| Formula | Space group | Theory | Density of states at the Fermi energy [per eV per atom] |
|---|---|---|---|
| Ba2RuAl4Si3 | P-4m2 | ML-r²SCAN | 0.360 |
| Ba2Cu2Al | R-3m | ML-r2SCAN+rVV10 | 0.67 |
| Mg2Ni5Ga4 | Fmmm | ML-r²SCAN | 0.396 |
| Ca2Hf2GeRu2N7 | Cmc2_1 | ML-r²SCAN | 0.247 |
| YbPu(BO3)2 | R-3 | ML-r²SCAN | 0.69 |
| Sr4RhAu | P4/mmm | ML-r²SCAN | 0.215 |
| KPu2O6 | Fd-3m | ML-r²SCAN | 0.218 |
| YMn5Ga7 | Imm2 | ML-r²SCAN | 0.479 |
| Li2Bi2GaTe5 | P2_1 | ML-r²SCAN | 0.275 |
| CoNi3Zn12 | P4/mmm | ML-r²SCAN | 0.335 |
| LaPm2Ti2Si5 | Fmmm | ML-optB86b-vdW | 0.460 |
| VMn2Si2 | I4/mmm | ML-r²SCAN | 0.474 |
| Mg2Cu4PdAu | P4/mmm | ML-r²SCAN | 0.276 |
| CaCoZnGa2 | P2 | ML-r²SCAN | 0.371 |
| MnFe3BAs2 | P4_2/m | ML-r²SCAN | 0.361 |
| Nd2GaSe | R3m | ML-r2SCAN+rVV10 | 0.586 |